{"formula": "ordered Cd₀.₅Zn₀.₅SiP₂", "sg": "#82", "case": "interstitial hydrogen atom", "xc": "an ML model of the study of a defect (r²SCAN, against HSE06's band edges)", "remark": "further charges may be stable", "defect's formation energy in mid-gap, under the growth that favours it [eV]": 1.6}
{"formula": "S2 Te1", "sg": "#166", "case": "phosphorus substituting for sulfur, in the growth environment that most promotes this defect", "xc": "ML-r²SCAN+rVV10 with HSE06 band edges", "remark": "further charges may be stable", "formation energy with Fermi level in mid gap [eV]": 1.4}
{"formula": "Ge2 O7 Y2", "sg": "#227", "case": "antimony substituting for germanium, in the growth environment that most promotes this defect", "xc": "ML-r²SCAN with HSE06 band edges", "remark": "further charges may be stable", "formation energy with Fermi level in mid gap [eV]": -0.5}
{"formula": "Ga1 La1 S4 Sr1", "sg": "#11", "case": "phosphorus substituting for sulfur", "xc": "an ML model of the study of a defect (r²SCAN+rVV10, against HSE06's band edges)", "remark": "further charges may be stable", "defect's formation energy in mid-gap, under the growth that favours it [eV]": 1.4}